Approximate values from a learned model for materials that may not exist.

According to ML-r2SCAN+rVV10, the (21-30) surface of Cs6CdS4 [P63mc] has an ionization energy of 2.5 eV.

According to ML-r²SCAN, a (1 1 2) slab of BeGaAlSiN4 [I-4, No. 82] has an ionization energy of 5.5 eV.

According to ML-r2SCAN+rVV10, a (0001) slab of NiHf2Se4Cl2 [P-3m1, No. 164] has an ionization energy of 6.0 eV.

At the ML-r²SCAN level, a (11-20) slab of MgCdS2 [R3m, No. 160] shows an ionization energy of 6.4 eV.

At the ML-r²SCAN level, a (1 1 0) slab of B2WO6 [Aea2, No. 41] shows an ionization energy of 8.2 eV.

According to ML-r²SCAN, a (2 1 1) slab of Rb4Ga3HSi3O12 [P-43n, No. 218] has an ionization energy of 4.6 eV.

According to ML-r²SCAN, a (1 0 0) slab of Na3B5O8S [P2_1/c, No. 14] has an ionization energy of 5.3 eV.

According to ML-r²SCAN, a (1 0 7) slab of Hg2Ca2Mg3As3F5 [P4/nmm, No. 129] has an ionization energy of 4.0 eV.

According to ML-r2SCAN+rVV10, a (0001) slab of K3Bi2I6Br3 [P-3m1, No. 164] has an ionization energy of 6.6 eV.

According to ML-r2SCAN+rVV10, the (0001) surface of KSbO3 [P6322] has an ionization energy of 4.2 eV.

At the ML-r²SCAN level, a (1 1 2) slab of InAlP2 [P-4m2, No. 115] shows an ionization energy of 5.7 eV.

According to ML-r²SCAN, the (111) surface of RbY3F10 [Fm-3m] has an ionization energy of 8.6 eV.